compound, symmetry, method, result
Bi₂SnTe₄ (bismuth tin telluride), "R3̄m, no. 166", ML-r²SCAN, r2SCAN high-frequency relative permittivity 28.8
Lu2BeO4, Pnma, ML-r²SCAN, r2SCAN high-frequency relative permittivity 3.62
Ba₂LaGaS₅ (barium lanthanum gallium sulfide), "P1̄, no. 2", ML-HSE, electronic part of the relative permittivity (εel) 4.86
FeNaNi₂O₈Sm, "P2₁, no. 4", ML-HSE, electronic part of the relative permittivity (εel) 8.4
LiBSO5, P-1, ML-r²SCAN, r2SCAN high-frequency relative permittivity 2.49
Dy₄In₃S₄Se₄Tl, "P2₁/m, no. 11", ML-r²SCAN, r2SCAN high-frequency relative permittivity 7.77
Cd₃BeS₄ (cadmium beryllium sulfide), "I4̄2m, no. 121", ML-r²SCAN, r2SCAN high-frequency relative permittivity 5.44
Al₄H₃LiO₈, "Cm, no. 8", ML-r2SCANh, electronic part of the relative permittivity (εel) 2.80
Zn5Ge6SO10, Pmn21, ML-r²SCAN, r2SCAN high-frequency relative permittivity 4.73
O₃Sn₄Te, "Pm, no. 6", ML-r2SCAN and r2SCAN+rVV10, electronic part of the relative permittivity (εel) 10.4
O₉Sc₂Sr₃Te, "P3̄m1, no. 164", ML-r²SCAN, electronic part of the relative permittivity (εel) 3.90
CoSnPa₂O₈ (cobalt tin protactinium oxide), "Immm, no. 71", "ML-HSE06, on the structure from r2SCAN+U", electronic part of the relative permittivity (εel) 4.59
BaGeF₆ (barium hexafluorogermanate), "P2, no. 3", ML-r2SCAN+U and HSE06, electronic part of the relative permittivity (εel) 2.17
KScCe2O6, R-3, ML-PBE0, electronic part of the relative permittivity (εel) 3.85
K2Cu2ZrS4, C2/m, ML-HSE, electronic part of the relative permittivity (εel) 6.05
CoFeP4O12, P-1, "ML-HSE06, on the structure from r2SCAN+U", electronic part of the relative permittivity (εel) 2.62